Rough figures, taken from calculations and perturbed at random

| Compound | Symmetry | Case | Theory | Remark | Result |
|---|---|---|---|---|---|
| bixbyite In2O3 | Ia-3 | complex of a Zr_In substitution and a vacancy on the oxygen site | approximate HSE06 | - | association energy for Zr_In(+1) + v_O(+1) → Zr_In–v_O(+2) -0.74 eV |
| monoclinic HfO2 | - | complex of one N atom in an interstitial position and N at an interstitial site at nearest-neighbour separation | approximate HSE06 | the host may rearrange around N_i–N_i(-4); N_i–N_i(-4) may not be converged; N_i(-3) can rearrange into a lower defect; the host may rearrange around N_i(-3); N_i can rearrange into a lower defect | fixed-charge binding energy (q = -4) 1.08 eV |
| diamond cubic Si | - | extra Fe atom between lattice sites as a nearest neighbour of one Al atom in place of a host Si atom | approximate HSE06 | - | binding energy of the neutral pair 1.38 eV |
| HfZrO4 | Pc | Mg substituting for Hf next to a vacancy on the O site, an ordered alloy | approximate HSE06 | - | Fermi-level-dependent binding energy at mid-gap 1.62 eV |
| β-Ga2O3 | - | Be atom occupying a Ga site paired with C substituting for O | approximate HSE06 | - | binding energy with the Fermi level at the conduction band's bottom -1.93 eV |
| A-type La2O3 | - | nearest-neighbour pair of Hf occupying one La site and an interstitial O atom | approximate HSE06 | - | binding energy (positive if they attract) (Hf_La(+1) + O_i(0) → Hf_La–O_i(+1)) 0.32 eV |